Provenance: each value below was estimated by a machine-learned model emulating the named method, and none was calculated or measured. Some random noise has been added.

We report the surrogate r2SCAN dopant segregation energy (positive if the dopant prefers the semiconductor interior to every interface site) for one Ru atom in an interstitial position at the interface that Si(001) forms with Ti (hcp) (remark: an idealized interface) as -2.21 eV.
If surrogate r2SCAN is used for the H interstitial at the interface between YSi and SiGe(001) (remark: an idealized interface), the resulting interface segregation energy (lowest-energy interface site minus semiconductor bulk site) is -1.46 eV.
Result for a single vanadium interstitial sitting between the Ba film and the Si(001) surface (remark: an idealized interface), surrogate r2SCAN level, segregation energy per dopant atom: -1.1 eV.
If surrogate r2SCAN is used for the F interstitial at the boundary between Si(110) and a film of YZn3 (remark: an idealized interface), the resulting dopant segregation energy (best interface site relative to the semiconductor interior, negative if the interface is preferred) is -2.2 eV.
For Te on a host lattice site at an interface site in the amorphous HfTiO4/Si(001) stack (remark: an idealized interface; a learned potential made the glass), we find the surrogate r2SCAN dopant segregation energy to be -1.4 eV.
At the surrogate r2SCAN level, the solute segregation energy (energy with the dopant at its preferred interface site less that with it in the semiconductor) for interstitial Ta at the buried interface of amorphous ZrO1.71N0.19-covered SiGe3(001) (remark: an idealized interface; a learned potential made the glass) is -2.8 eV.
Surrogate r2SCAN puts the segregation energy (dopant energy at the best interface site minus that inside the semiconductor) for an extra Mo atom between lattice sites at an interface site in the amorphous TaYO4/Si(001) stack (remark: an idealized interface; a learned potential made the glass) at 0.25 eV.
With the surrogate r2SCAN functional, the best-site segregation energy for the Ni interstitial located at the Si(001)/amorphous Lu0.8Ti0.2O1.6 boundary (remark: an idealized interface; a learned potential made the glass) works out to 0.0 eV.
If surrogate r2SCAN is used for an interstitial Na atom at the interface between Sn (white tin) and SiGe(110) (remark: an idealized interface), the resulting energy of segregation (dopant at the optimal interface site minus dopant in the semiconductor) is -1.0 eV.
